Within ML-r2SCAN with HSE06 band edges, Cl on O's site in CaAs2O6 in P-31m (remark: further charges may be stable) is found to have a transition level above valence band (+1/0) of 4.6 eV.
Interstitial H in WN2 in Fd-3m was studied in ML-r2SCAN with HSE06 band edges (remark: further charges may be stable), where its transition level above valence band (+1/0) equals 1.4 eV.
LiIn2AlAs2Se2 in P-4m2 was studied in ML-r2SCAN+rVV10, where its estimated band gap equals 1.3 eV.
CoCrN2 in I-42d, No. 122 was studied in ML-DFT-r2SCAN, where its shear modulus equals 60 GPa.
a β-Al0.75In0.5Ga0.75O3/β-Al1.25In0.25Ga0.5O3 heterostructure on a (−201) β-Al1.25Ga0.75O3 substrate was studied in an ML model of a dielectric-dependent hybrid+SOC (remark: this method failed a lab check), where its hole barrier from the first layer into the second equals 0.4 eV.
Within ML-r2SCAN+rVV10, amorphous Co66Cu21Bi13 oxide (remark: a learned potential made the glass) is found to have a formation energy of -1.4 eV/atom.
amorphous Hf43Sc24Zr22Si11 oxide was studied in ML-DFT-r2SCAN (remark: a learned potential made the glass), where its static dielectric constant equals 18.
amorphous S0.43Sb0.42Te0.09Si0.06 was studied in an ML model of a learned potential, where its density equals 4.3 g/cm³.